Estimates only: a machine-learned model predicted what each named method would give, and no value below is a calculation or measurement. Some random noise has been added.

For the segregation energy (best interface site versus semiconductor bulk, negative values favour pile-up) of the Zr interstitial at the SiGe3(001) face beneath a layer of amorphous Tm0.7Al0.3O0.91N0.39 (remark: an idealized interface; a learned potential made the glass), ML-estimated r2SCAN yields -6.6 eV.
Entry for interstitial Zn placed at the amorphous La2O3-on-Ge(001) interface (remark: an idealized interface; a learned potential made the glass): ML-estimated r2SCAN best-site segregation energy = -2.5 eV.
For a single Sn atom replacing Si at the plane of contact between amorphous Hf0.7Ga0.3O1.85 and SiGe3(001) (remark: an idealized interface; a learned potential made the glass), ML-estimated r2SCAN gives the interfacial dopant segregation energy as 0.0 eV.
Applied to a film of W(110) on bixbyite-type Sc2O3(110) with 7.3e14 N atoms per square centimetre at the interface (remark: this method failed a lab check: a work of adhesion's change between two substrates), ML-estimated r2SCAN+rVV10 gives the work of separation (relaxed separated slabs minus the joined interface, per unit area, with the impurity on its preferred side) as 1.15 J/m2.
In ML-estimated r2SCAN, the energy of segregation (dopant at the optimal interface site minus dopant in the semiconductor) associated with interstitial S placed at the YGa2 (relaxed from COD 1523117)-on-Si(001) interface (remark: an idealized interface) is -4.2 eV.
According to ML-estimated r2SCAN, the relaxed separation work (lower of the values for leaving the impurity on the film or on the substrate) for ZrO2(111) (baddeleyite structure) coated with Cd(0001), with Zr at a dose of 7.4e14 cm^-2 at the boundary (remark: not checked against measurements) equals about 1.8 J/m².
For reference, the ML-estimated HSE06 pair binding energy (energy of the isolated neutral defects minus that of the neutral pair) for SiGe, ordered as zinc blende (the real alloy is random) containing Al occupying one Ge site and Na substituting for Ge as nearest neighbours is 0.7 eV.
The short answer is that the ML-estimated HSE06 pair binding energy (neutral charge states, negative if unbound) for interstitial Ta next to the Cr_Si substitutional defect in SiGe, ordered as zinc blende (the real alloy is random) is 2.3 eV.
If ML-estimated r2SCAN is used for the CuPd(110)-on-fluorite-type PbF2(111) interface carrying N impurities at 2.5e14 cm⁻² (remark: not checked against measurements), the resulting work of separation (relaxed separated slabs minus the joined interface, per unit area, with the impurity on its preferred side) is about 0.5 J/m2.
The short answer is that the ML-estimated HSE06 neutral-pair binding energy for the Cr interstitial with one In atom in place of a host Sr atom as its nearest neighbour in SrTiO3 is about 3.06 eV.
Based on ML-estimated HSE06, the binding energy for a single Te atom replacing As adjacent to a single Ti atom replacing Ga in InGaAs2 (remark: all defects neutral) is estimated at 0.5 eV.
The predicted binding energy for one Pd atom in place of a host W atom with the S vacancy as its nearest neighbour in bulk 2H-WS2 (remark: all defects neutral), using ML-estimated HSE06, is 1.46 eV.
Applied to a cluster of two C substituted next to a vacancy in germanium (remark: all defects neutral), ML-estimated HSE06 gives the total binding energy as -0.1 eV.
